{"compound": "ZnZr3B", "space_group": "No. 63", "method": "ML-r2SCAN", "ω_p [eV]": 2.89}
{"compound": "ScAl2InP4O16", "space_group": "P-1", "method": "ML-r2SCAN", "estimated bandgap energy [eV]": 4.91}
{"compound": "Bi(0001) [R-3m]/GeS(100) [Pnma] interface", "method": "ML-r2SCAN+rVV10 with HSE06 band edges", "remark": "this method failed a lab check", "n-type SBH [eV]": 0.74}
{"compound": "LiMnFeBi3O9", "space_group": "P21", "method": "ML-HSE06", "estimated bandgap energy [eV]": 2.05}